Estimates for ideal, clean interfaces

1. Re(0001) bonded to B-terminated NbB2(0001): estimated r²SCAN+rVV10 (remark: this method has passed no lab check, and failed one on pairs that react) work of separation W_sep 5.03 J/m²
2. Im-3m Fe(110) on a P4/mbm Nb3Si2(100) substrate: estimated r²SCAN+rVV10 work of separation W_sep 4.36 J/m²
3. P21/m HfTe3(001) on a Pm-3m TaIr3(100) substrate: estimated r²SCAN+rVV10 work of separation W_sep 2.21 J/m²
4. Na(110) bonded to Y-terminated YB2(0001): estimated r²SCAN+rVV10 (remark: this method has passed no lab check, and failed one on pairs that react) work of separation W_sep 0.93 J/m²
5. Fd-3m PrPt2(110) on R-3c NdAlO3(10-14): estimated r²SCAN+rVV10 (remark: this method failed a lab check: work of separation) work of separation W_sep 1.94 J/m²
6. R-3m CuCrO2(01-12) on a P63/mmc InGaO3(11-20) substrate: estimated r²SCAN+rVV10 work of separation W_sep 1.25 J/m²
7. Im-3m W(110) on P42/m La2Pd2O5(100): estimated r²SCAN+rVV10 (remark: this method failed a lab check: work of separation) work of separation W_sep 1.61 J/m²
8. Pm-3m HoTl(100) on a Fm-3m RbF(100) substrate: estimated r²SCAN+rVV10 (remark: this method failed a lab check: work of separation) work of separation W_sep 0.63 J/m²
9. I4/mmm MoSi2(001) on an I4/m Ti4O5(001) substrate: estimated r²SCAN+rVV10 work of separation W_sep 2.34 J/m²
10. C2/m Pt3Si(110) on a R-3 NaBiO3(0001) substrate: estimated r²SCAN+rVV10 (remark: this method failed a lab check: work of separation) work of separation W_sep 2 J/m²
11. Im-3m V(100) on a Fm-3m HgPo(110) substrate: estimated r²SCAN+rVV10 work of separation W_sep 3.02 J/m²
12. I4/mmm NbPd3(112) on an I4/mmm Ba2PbO4(110) substrate: estimated r²SCAN+rVV10 (remark: this method failed a lab check: work of separation) work of separation W_sep 2.87 J/m²